Machine-learning estimates, not calculations

surrogate DFT-r2SCAN predicts that diffusion of the Mo(Zn)-V(Zn) complex in zinc-blende ZnSe (q=-3) has a migration barrier of 1.52 eV.

estimated DFT-HSE06 gives Ag(i) diffusion in bixbyite Sc2O3 (q=0) a migration barrier of 1.05 eV.

ML-estimated DFT-r2SCAN gives Ru migration by the vacancy mechanism in TiC (Fm-3m) (rock-salt, on Ti's site, paired with a vacancy of Ti) a migration barrier of 5.13 eV.

ML-estimated DFT-r2SCAN predicts that N migration by the vacancy mechanism in SiC (F-43m) (3C, on C's site, paired with a vacancy of C, charge -1) has a migration barrier of 4.1 eV.

ML-DFT-r2SCAN predicts that Ru migration by the interstitial mechanism in InGaAs2 (P-4m2) (ordered zinc-blende, charge 0) has a migration barrier of 0.6 eV.

ML-DFT-r2SCAN predicts that diffusion of the P(Ga)-V(Ga) complex in wurtzite GaN (q=-1) has a migration barrier of 3.63 eV.

ML-DFT-HSE06 predicts that Fe migration by the interstitial mechanism in HfZrO4 (Pc) (ordered ferroelectric, charge +4) has a migration barrier of 2.48 eV.

ML-estimated DFT-HSE06 predicts that Br(i) diffusion in cuprite Cu2O (q=+1) has a migration barrier of 0.5 eV.

estimated DFT-HSE06 gives Sn migration by the interstitial mechanism in GaP (F-43m) (zinc-blende, charge +1) a migration barrier of 1.12 eV.

surrogate DFT-r2SCAN gives Mo migration by the interstitial mechanism in ZnTe (F-43m) (zinc-blende, charge +4) a migration barrier of 1.47 eV.

surrogate DFT-r2SCAN gives Ga(i) diffusion in fluorite-type CaF2 (q=+3) a migration barrier of 1.84 eV.

ML-DFT-HSE06 predicts that Hf(i) diffusion in wurtzite BeO (q=+4) has a migration barrier of 2.79 eV.

ML-estimated DFT-r2SCAN gives I migration by the interstitial mechanism in AlN (P63mc) (wurtzite, charge +3) a migration barrier of 1.83 eV.

ML-estimated DFT-r2SCAN gives Co(i) diffusion in ordered zinc-blende Si0.5Ge0.5 (q=0) a migration barrier of 0.42 eV.

ML-estimated DFT-r2SCAN gives Pt migration by the interstitial mechanism in Si2N2O (Cmc21) (orthorhombic, charge +2) a migration barrier of 0.97 eV.

ML-predicted DFT-HSE06 predicts that Fe(i) diffusion in θ-Al2O3 (q=+2) has a migration barrier of 0.51 eV.

surrogate DFT-r2SCAN gives Sc migration by the vacancy mechanism in CdTe (F-43m) (zinc-blende, on Cd's site, paired with a vacancy of Cd, charge -1) a migration barrier of 1.22 eV.

surrogate DFT-r2SCAN gives Ru(i) diffusion in rutile TiO2 (q=+3) a migration barrier of 2 eV.

surrogate DFT-r2SCAN predicts that Nb(i) diffusion in hexagonal BN (q=+2) has a migration barrier of 0.65 eV.

ML-predicted DFT-r2SCAN gives C(i) diffusion in zircon-type ZrSiO4 (q=0) a migration barrier of 1.86 eV.

ML-DFT-HSE06 predicts that Sb migration by the vacancy mechanism in Ga2O3 (C2/m) (β-phase, on Ga's site, paired with a vacancy of Ga, charge -1) has a migration barrier of 3.04 eV.

ML-DFT-r2SCAN gives Pd(i) diffusion in tetragonal ZrO2 (q=+2) a migration barrier of 2.19 eV.

ML-estimated DFT-r2SCAN predicts that diffusion of the B(N)-V(N) complex in WC-type TaN has a migration barrier of 4.66 eV.

ML-DFT-r2SCAN predicts that vanadium migration by the vacancy mechanism in Ge (Fd-3m) (diamond-cubic, on Ge's site, paired with a vacancy of Ge, charge -2) has a migration barrier of 1.2 eV.

ML-DFT-r2SCAN gives Mn(i) diffusion in zircon-type HfSiO4 (q=0) a migration barrier of 0.55 eV.

ML-predicted DFT-r2SCAN predicts that Lu(i) diffusion in bixbyite Y2O3 (q=+1) has a migration barrier of 1.73 eV.

ML-DFT-HSE06 gives Cd migration by the interstitial mechanism in InP (F-43m) (zinc-blende, charge +2) a migration barrier of 0.84 eV.

estimated DFT-HSE06 gives Cu(i) diffusion in diamond-cubic Si (q=+2) a migration barrier of 0.32 eV.

surrogate DFT-r2SCAN gives diffusion of the Cu(Zn)-V(Zn) complex in wurtzite ZnO (q=-1) a migration barrier of 1.2 eV.

ML-estimated DFT-r2SCAN gives Br(i) diffusion in rutile SnO2 (q=+1) a migration barrier of 0.49 eV.

ML-estimated DFT-r2SCAN gives Nb migration by the interstitial mechanism in SiO2 (P3221) (α-quartz, charge +2) a migration barrier of 0.6 eV.